Mo2Ta2C3 (C2/m), C migration by the vacancy mechanism, path: the easiest by ML-r²SCAN on a learned potential's paths -> migration barrier 3.04 eV
SrSn deposited on a-Al2O3, with 7 O/nm² at the interface by ML-DFT-r2SCAN (remark: a learned potential made the glass; this method failed a lab check) -> effective work function 3.72 eV
AlAs0.4375Sb0.5625/In0.25Al0.75As heterojunction on GaAs(110) by ML-HSE06 with spin–orbit coupling (remark: this method failed a lab check) -> electron barrier from the first layer into the second 0.22 eV
In0.5625Ga0.4375P/Al0.75Ga0.25P heterojunction on In0.425Ga0.575As(001) by ML-HSE06 with spin–orbit coupling (remark: this method failed a lab check) -> electron barrier from the first layer into the second -0.17 eV
Cu2Hf3O7 (P-1, no. 2) by ML-DFT-r2SCAN -> predicted band gap 2.07 eV
cubic InP (110) deposited on orthorhombic Gd3NbO7 (100) by ML-r²SCAN+rVV10 with HSE06 band edges (remark: 4f levels left out) -> valence offset (film less substrate) 2.55 eV
Zr3SnO8 (P-43m, no. 215), (2 1 1) surface plane, from the bulk band edges by ML-DFT-r2SCAN -> ionization energy 7.56 eV
face-centered cubic Au (111) covered by cubic Li2S (110), fit 2 by ML-r²SCAN+rVV10 (remark: this method failed a lab check) -> work of separation 0.97 J/m²
amorphous Sr54Li46 oxide by ML-r²SCAN+rVV10 (remark: a learned potential made the glass) -> density 3.92 g/cm³
Ni9InSi2 (P4/mmm, no. 123), (1 0 1) surface plane by ML-DFT-r2SCAN -> surface energy 2.13 J/m2
TiTa4W4As (R3m, no. 160) by ML-DFT-r2SCAN -> predicted band gap 0.00 eV
Ac2CoUO8 (P-1, no. 2) by ML-r²SCAN+U -> hole mass 3.09 m_e